About these data: all values are estimated by a machine-learned model of the named method and are neither calculated nor measured. Some random noise has been added.

Q: What is the ML-HSE06 binding energy (positive if they attract) (between neutral defects) for the Pt-Te pair (Ptᵢ–Te_O) in sinoite (disilicon dinitride oxide)? A: 0.47 eV.
Entry for LaZn4 on Si (001) with an interstitial F atom at the interface (remark: an idealized interface): ML-r²SCAN segregation energy (dopant energy at the best interface site minus that inside the semiconductor) = -2.43 eV.
We consider Au (111) in contact with TiN (001) across an interface containing 1.3e15 F atoms per square centimetre (remark: not checked against measurements), for which the ML-r²SCAN relaxed work of separation is 0.4 J m-2.
Result for the Auᵢ-Ptᵢ complex in cubic BAs, ML-HSE06 level, binding energy for neutral pair from neutral constituents (energy released on pairing): about 2.3 eV.
ML-HSE06 | the Nbᵢ-P_O associate in anatase titanium dioxide (#141) | E_b for neutral defects (> 0 is attractive) | about 2.9 eV
The table lists the ML-r²SCAN interfacial segregation energy for Na at an interstitial site at the buried interface of ScPt-covered SiGe (001) (remark: an idealized interface) as -0.60 eV.
For a vacant Si site paired with Ti at the Zr position (Va$_{\mathrm{Si}}$–Ti$_{\mathrm{Zr}}$) in zirconium(IV) silicate (I4$_1$/amd), ML-HSE06 gives the pairing energy (energy cost of separating the pair) for neutral defects as 2.3 eV.
Next is a defect pair of La at the Hf position and S at the O position in o-HfO2 (Pca2_1), where ML-HSE06 puts the binding energy (positive if they attract) (between neutral defects) at 0.52 eV.
The ML-HSE06 prediction for the binding energy (isolated defects minus complex) for neutral pair from neutral constituents of the (C_Si–Mg_Ge) defect complex in zinc-blende Si0.5Ge0.5 (an ordered alloy) is about 1.5 eV.
Turning to an interstitial vanadium atom complexed with a substitutional Mo atom in α-Ge, the ML-HSE06 binding energy of the complex (positive = bound) for neutral defects amounts to about 2.2 eV.
For reference, the ML-r²SCAN minimum segregation energy (interface minus semiconductor interior, at the most favourable site) for N at a site normally held by Si at the interface of Si (111) with an overlayer of Ir (remark: an idealized interface) is -2.20 eV.
Note on a vacancy of Si next to interstitial Ta in diamond cubic Si (Fd-3m): pairing energy (neutral pair from neutral constituents, positive if bound) with ML-HSE06 is 3.1 eV.
If you need the bulk-to-interface transfer energy (dopant energy at the best interface site minus that in the semiconductor) for Nb at an interstitial site placed at the NbGe2 (CrSi2 type)-on-Ge (110) interface (remark: an idealized interface), ML-r²SCAN gives -3.23 eV.
The ML-r²SCAN+rVV10 prediction for the relaxed separation energy per unit area of the TiN (001)/baddeleyite-type ZrO2 (-111) junction incorporating 6.8 Cl atoms per square nanometre (remark: this method failed a lab check: a work of adhesion's change between two substrates) is 0.5 J m-2.
The predicted relaxed work of separation for Ag (111) bonded to Zr-ended CaZrO3 (010) with Mn at a dose of 4.2e14 cm^-2 in between (remark: this method failed a lab check: a work of adhesion's change between two substrates), using ML-r²SCAN+rVV10, is 1.5 J m-2.
For a complex of the gold interstitial and sodium at the germanium position in zinc-blende Si0.5Ge0.5 (F-43m, compositionally ordered alloy), ML-HSE06 gives the binding energy (positive if they attract) (between neutral defects) as about 3.6 eV.
As for the Au interstitial sitting between the YZn film and the Si (110) surface (remark: an idealized interface), the segregation energy per atom (most stable interface position minus a position inside the semiconductor) with ML-r²SCAN comes out at -2.7 eV.
The short answer is that the ML-HSE06 binding energy E$_b$ for neutral defects (positive = bound) for an O vacancy adjacent to Si incorporated on the Hf sublattice ($\mathrm{V_{O}}$–$\mathrm{Si_{Hf}}$) in ordered Hf$_{0.5}$Zr$_{0.5}$O$_2$ (Pc, alloy with ordered site occupancy) is 0.79 eV.
